Estimates for ideal, clean interfaces

Compound, Functional, Remark, Ideal work of separation [J/m2]
hexagonal NbSi2(0001)/cubic ScSb(100), ML-predicted r²SCAN+rVV10, -, 2.1
cubic PdGa(111)/cubic Pb(100), ML-predicted r²SCAN+rVV10, -, 1.9
P63/mcm Ta5N6(10-10) on Fm-3m Th(100), ML-predicted r²SCAN+rVV10, -, 4.1
orthorhombic V3B4(112)/cubic ZrC(100), ML-predicted r²SCAN+rVV10, -, 3.5
tetragonal Sr4P2O(001)/SiO2(100) [I-42d], ML-predicted r²SCAN+rVV10, -, 2
Cu(001) coating on Ta2Si(101), ML-predicted r²SCAN+rVV10, "this method has passed no lab check, and failed one on pairs that react", 3.7
tetragonal ZrSiS(001)/monoclinic Ca3WO6(001), ML-predicted r²SCAN+rVV10, this method failed a lab check: work of separation, 0.8
cubic LaMg2(110)/cubic V3Sb(110), ML-predicted r²SCAN+rVV10, -, 3
monoclinic Ba2TiO4(10-1)/cubic CeO2(110), ML-predicted r²SCAN+rVV10, -, 1.2
P-31m Ta2N(11-2-1) on I4/mcm Co2B(110), ML-predicted r²SCAN+rVV10, -, 4.5
Pb(111) coating on NiSi(210), ML-predicted r²SCAN+rVV10, "this method has passed no lab check, and failed one on pairs that react", 1.6
Pm-3m Ni3Si(100) on I4/mcm Fe2B(101), ML-predicted r²SCAN+rVV10, -, 4.7
hexagonal WN(10-10)/trigonal Mg3Sb2(10-11), ML-predicted r²SCAN+rVV10, this method failed a lab check: work of separation, 0.7
Ga(010) coating on corundum-type Al2O3(11−20), ML-predicted r²SCAN+rVV10, this method failed a lab check: a work of adhesion's change between two substrates, 1
trigonal HfTe2(0001)/tetragonal CuAu(110), ML-predicted r²SCAN+rVV10, -, 0.9
Pm-3m MgAg(111) on Fm-3m NaBr(110), ML-predicted r²SCAN+rVV10, this method failed a lab check: work of separation, 0.4
orthorhombic SrSn(111)/W(111) [Im-3m], ML-predicted r²SCAN+rVV10, -, 2.2
cubic LuRh2(110)/rhombohedral Ti5Al2C3(0001), ML-predicted r²SCAN+rVV10, -, 4.6
CuPd(110) coating on Ta2C(01−12), ML-predicted r²SCAN+rVV10, "this method has passed no lab check, and failed one on pairs that react", 3.8
TiO2(110) [P42/mnm]/hexagonal ScAl3C3(0001), ML-predicted r²SCAN+rVV10, -, 2.1
hexagonal VP(10-10)/tetragonal AgGaTe2(103), ML-predicted r²SCAN+rVV10, this method failed a lab check: work of separation, 0.9
rhombohedral Zr3O(0001)/trigonal TiTe2(0001), ML-predicted r²SCAN+rVV10, -, 2
Fd-3m ZrW2(110) on Pnma Pd3B(001), ML-predicted r²SCAN+rVV10, -, 4.7
F-43m InP(110) on Cc Cu2SiS3(010), ML-predicted r²SCAN+rVV10, -, 0.5
cubic Nb(110)/orthorhombic SrCaSi(100), ML-predicted r²SCAN+rVV10, this method failed a lab check: work of separation, 1.3
P6/mmm YGa2(10-11) on P21/c Pd7Se2(10-1), ML-predicted r²SCAN+rVV10, -, 3
Fd-3m Bi2Ir2O7(100) on Fd-3m YIr2(100), ML-predicted r²SCAN+rVV10, -, 4.4
Ag(001) on YF3(010) (β-YF3 structure), ML-predicted r²SCAN+rVV10, this method failed a lab check: a work of adhesion's change between two substrates, 0.4
orthorhombic HfSi(001)/hexagonal Cr2AlC(0001), ML-predicted r²SCAN+rVV10, -, 3.9
trigonal PtTe2(0001)/hexagonal Hf5Al3N(0001), ML-predicted r²SCAN+rVV10, -, 1.9
cubic BaSnO3(100)/cubic CuI(100), ML-predicted r²SCAN+rVV10, -, 0.8
monoclinic Zn3Mo2O9(10-2)/cubic C(100), ML-predicted r²SCAN+rVV10, -, 1